Calculated results with some random noise added

## monoclinic Ga2O3, complex of Zr substituting for Ga and the V_Ga defect at nearest-neighbour separation
approximate HSE06 results
remark: Zr_Ga–v_Ga can rearrange into a lower defect
ε(0/-2) referenced to the valence band edge: 1.69 eV

## wurtzite AlN [P63mc], substitutional Ca on the Al sublattice next to a Zr_Al substitution
approximate HSE06 results
ε(+1/0) referenced to the valence band edge: 1.34 eV

## 4H-SiC, Al_Si-Cl_C pair
approximate HSE06 results
ε(0/-1) above the valence band maximum: 2.75 eV

## HfO2 [Pca21], N_O-Y_Hf pair
approximate HSE06 results
position of the 0/-2 level above the VBM: 2.43 eV